According to ML-r2SCAN, RhCuZn3O6 (C2/c) has a m_h* of 3.01 mₑ.

At the ML-r2SCAN level, Cu3LaSe3 (R-3) shows a m_h* of 0.67 mₑ.

At the ML-r2SCAN+rVV10 level, ordered La2Se2.5S0.5 (Immm) shows a m_h* of 0.95 mₑ.

At the ML-r2SCAN+U level, Sn2NbAg3P6O24 (P1) shows a m_h* of 9.6 mₑ.

At the ML-r2SCAN+rVV10 level, Cs12La2Y6I27Cl9 (P-1) shows a m_h* of 3.6 mₑ.

According to ML-r2SCAN, Pd3Hf3Te4 (I-43d) has a m_h* of 1.36 mₑ.

At the ML-r2SCAN level, CuLu2CaTeAsO7 (P-1) shows a m_h* of 5.0 mₑ.

According to ML-r2SCAN+U, RbLi4PoO6 (C2) has a m_h* of 6.9 mₑ.

At the ML-r2SCAN+rVV10 level, Ta2Se9 (C2/c) shows a m_h* of 2.96 mₑ.

According to ML-r2SCAN+rVV10, C22H30N12NiO8 (P-1) has a m_h* of 12.8 mₑ.

According to ML-r2SCAN+U+rVV10, BiCl2·2H2O (C2/m) has a m_h* of 1.67 mₑ.

At the ML model of a calculation of effective masses (r2SCAN on HSE06's structure, without spin-orbit coupling) level, γ-lithium aluminate shows an average hole effective mass of 3.6 mₑ.

At the ML-r2SCAN, without spin-orbit coupling, averaged at 300 K, over all directions level, HfTiO4 (I41/a) shows an average hole effective mass of 2.35 mₑ.

According to ML-r2SCAN, aluminum monoxide (AlO) (Immm) has a m_h* of 0.73 mₑ.

According to ML-r2SCAN+rVV10, ZnK2Rb2P2 (R-3m) has a m_h* of 2.56 mₑ.

At the ML-r2SCAN+U+rVV10 level, MnTeO5 (P1) shows a m_h* of 4.8 mₑ.

At the ML-r2SCAN+rVV10 level, CoTl2F6 (Fm-3m) shows a m_h* of 2.38 mₑ.

According to ML-HSE06 with spin-orbit coupling where it matters, averaged at 300 K, over all directions, SnCdAg2Se2S2 (C2) has an average hole effective mass (HSE06) of 0.75 mₑ.

According to ML-r2SCAN+U, Ni2AgPO6 (R3) has a m_h* of 6.4 mₑ.

At the ML-r2SCAN level, Bi2AmO4I (P4/mmm) shows a m_h* of 7.4 mₑ.

At the ML-r2SCAN level, Ni2RaRb2O4 (P-1) shows a m_h* of 10.6 mₑ.

At the ML-r2SCAN+rVV10 level, C16H12N8PdNiS4 (C2/m) shows a m_h* of 5.3 mₑ.

According to ML-HSE06+SOC, ZrCu2O5 (Fdd2) has a m_h* of 4.3 mₑ.

At the ML-HSE06 with spin-orbit coupling where it matters, averaged at 300 K, over all directions level, HgAg2GeTeS3 (Cm) shows an average hole effective mass (HSE06) of 0.68 mₑ.

At the ML-r2SCAN level, neodymium disilicate (Nd2Si2O7) (C2/m) shows a m_h* of 2.86 mₑ.

According to ML-r2SCAN+U, Bi2Fe3TaO10 (I-4m2) has a m_h* of 1.47 mₑ.

According to ML-r2SCAN, VTaSrO6 (P312) has a m_h* of 2.38 mₑ.

According to an ML model of a calculation of effective masses (r2SCAN on HSE06's structure, without spin-orbit coupling), Ga2SiS (I-42d) has an average hole effective mass of 0.66 mₑ.

At the ML-r2SCAN level, Na3YBi2S6 (P1) shows a m_h* of 0.79 mₑ.

According to ML-r2SCAN+rVV10, SnCs2BrCl3 (I4mm) has a m_h* of 0.204 mₑ.

At the ML-r2SCAN+U+rVV10 level, Re2Tl13Ge3Cl4F29 (P1) shows a m_h* of 22.6 mₑ.

At the ML-r2SCAN level, Mo3O2S4 (Cm) shows a m_h* of 1.14 mₑ.